Neural-network predictions for materials that may not exist

Q: What does ML-r2SCAN+rVV10 give for orthorhombic CrB(010) on cubic MgAg(100)?
A: The contact potential is 0.32 eV.

Task: estimate the ML-r2SCAN meta-GGA result for CaScGa3 (#63).
Answer: daylight through a 10 nm film 29.5 %

Task: estimate the ML-r2SCAN meta-GGA result for SrEuAs5Pt3 (#72).
Answer: permittivity at 633 nm (ε2) 13.2

Q: What does ML-r2SCAN meta-GGA give for BaEu2ReO6 (P21/c)?
A: The states at Fermi level with spin-orbit coupling is 0.98 per eV per atom.

Task: estimate the ML-r2SCAN+rVV10 result for C7H6CuN5 (#4).
Answer: mean sound speed 2.06 km/s

Task: estimate the ML-r2SCAN shifted to the HSE06 gap result for Sr3Si2O5F4 (#139).
Answer: birefringence at long wavelengths 0.0194

Task: estimate the ML-r2SCAN+rVV10 result for tetragonal CuAl2(101) on cubic HoRh(111).
Answer: contact potential 0.67 eV

Q: What does ML-r2SCAN+rVV10 shifted to the HSE06 gap give for LiAgZrCl6 (#163)?
A: The predicted onset above band gap is 0.114 eV.